Machine-learning estimates, not calculations

* baddeleyite-type HfO₂, silicon dopant on an oxygen site complexed with a lutetium dopant on a hafnium site: surrogate HSE06 (remark: shallow levels aren't counted) trap level Et − Ev (-1/-2) 3.66 eV
* baddeleyite (ZrO₂), manganese interstitial complexed with an oxygen vacancy: estimated HSE06 (remark: shallow levels aren't counted) trap level Et − Ev (+2/+1) 3.47 eV
* wurtzite ZnO, copper dopant on a zinc site complexed with a copper dopant on a zinc site: ML-estimated HSE06 (remark: shallow levels aren't counted) trap level Et − Ev (+1/0) 0.23 eV
* zinc-blende AlAs (space group F-43m), vacancy of As next to interstitial vanadium (V, which isn't a vacancy): ML-predicted HSE06 (remark: shallow levels aren't counted) trap level Et − Ev (+2/+1) 0.58 eV
* beta-Si3N4 (space group P63/m), Fe on Si's site next to Mn on Si's site: surrogate HSE06 (remark: shallow levels aren't counted) trap level Et − Ev (-1/-2) 2.75 eV
* sapphire (Al₂O₃), potassium interstitial complexed with a magnesium dopant on an aluminum site: ML-estimated HSE06 (remark: shallow levels aren't counted) trap level Et − Ev (+2/+1) 0.14 eV
* GaSb-I, manganese interstitial complexed with an oxygen dopant on an antimony site: ML-predicted HSE06 (remark: shallow levels aren't counted) trap level Et − Ev (+2/+1) 0 eV
* bixbyite In₂O₃, chlorine interstitial complexed with a tungsten dopant on an indium site: estimated HSE06 (remark: shallow levels aren't counted) trap level Et − Ev (+4/+3) 2.12 eV
* beta-Ga2O3 (space group C2/m), Si on Ga's site next to W on Ga's site: surrogate HSE06 (remark: shallow levels aren't counted) trap level Et − Ev (+2/+1) 3.24 eV
* rhombohedral perovskite AlLaO₃, tantalum dopant on a lanthanum site complexed with a manganese dopant on an aluminum site: ML-estimated HSE06 (remark: shallow levels aren't counted) trap level Et − Ev (+3/+2) 1.43 eV
* rutile TiO2 (space group P42/mnm), Mo on Ti's site next to interstitial Cr: ML-predicted HSE06 (remark: shallow levels aren't counted) trap level Et − Ev (+2/+1) 2.75 eV
* alpha-quartz SiO₂, oxygen interstitial complexed with a carbon interstitial: surrogate HSE06 (remark: shallow levels aren't counted) trap level Et − Ev (+2/+1) 0.6 eV
* diamond cubic Si (space group Fd-3m), Nb on Si's site next to interstitial Cu: ML-predicted HSE06 (remark: shallow levels aren't counted) trap level Et − Ev (+2/+1) 0.49 eV
* zinc-blende InP (space group F-43m), Ti on In's site next to interstitial H: ML-HSE06 (remark: shallow levels aren't counted) trap level Et − Ev (+2/+1) 0.57 eV
* InGaZnO4 (space group P2/m), Be on Zn's site next to Li on Zn's site, an ordered alloy: estimated HSE06 (remark: shallow levels aren't counted) trap level Et − Ev (+1/0) 0.35 eV
* zinc-blende ZnS, sodium dopant on a zinc site complexed with a molybdenum dopant on a zinc site: ML-estimated HSE06 (remark: shallow levels aren't counted) acceptor ionization energy (0/-1) 2.28 eV
* diamond-cubic Ge, substitutional indium dopant complexed with a substitutional cobalt dopant: ML-estimated HSE06 (remark: shallow levels aren't counted) acceptor ionization energy (0/-1) 0.16 eV
* antiferrodistortive TiSrO₃, lanthanum dopant on a strontium site complexed with a hafnium dopant on a strontium site: ML-estimated HSE06 (remark: shallow levels aren't counted) trap level Et − Ev (+3/+2) 3.3 eV
* h-BN (space group P63/mmc), F on N's site next to Re on B's site: ML-predicted HSE06 (remark: shallow levels aren't counted) trap level Et − Ev (+2/+1) 1.63 eV
* ZrHfO₄ (space group Pc, no. 7), gallium dopant on a zirconium site complexed with an arsenic dopant on a hafnium site, atomically ordered alloy: surrogate HSE06 (remark: shallow levels aren't counted) trap level Et − Ev (0/-2) 3.59 eV
* 2H-WSe₂ (space group P6₃/mmc, no. 194), nitrogen dopant on a selenium site complexed with an indium dopant on a tungsten site: estimated HSE06 (remark: shallow levels aren't counted) trap level Et − Ev (-2/-3) 1.2 eV
* zinc-blende GaP (space group F4̄3m, no. 216), nitrogen interstitial complexed with a chlorine interstitial: surrogate HSE06 (remark: shallow levels aren't counted) trap level Et − Ev (+2/+1) 0.2 eV
* ceria (CeO₂) (space group Fm3̄m, no. 225), yttrium dopant on a cerium site complexed with a strontium dopant on a cerium site: surrogate HSE06 (remark: shallow levels aren't counted) acceptor ionization energy (0/-1) 0.85 eV
* cubic Y2O3 (space group Ia-3), Cd on Y's site next to Si on Y's site: ML-predicted HSE06 (remark: shallow levels aren't counted) trap level Et − Ev (-2/-4) 5.57 eV